Approximate values from a learned model for known or invented materials (not simulated directly)

the 1L PtSe2/Ag(111) interface was studied in ML-r²SCAN+rVV10 with HSE06 band edges (remark: this method failed a lab check), where its electron barrier height equals 0.7 eV.

The (111) surface of Fe4ZnSi (Pnma) was studied in ML-RPBE, where its work function φ equals 4.1 eV.

Within ML-r²SCAN+rVV10, the CdF2(111) (Fm-3m)/HfO2(010) (Pbca) interface (remark: this method failed a lab check) is found to have an interface separation energy of 1.9 J m⁻².

Within ML-r2SCAN, In3BiO6 (R-3) is found to have a shear modulus G of 51 GPa.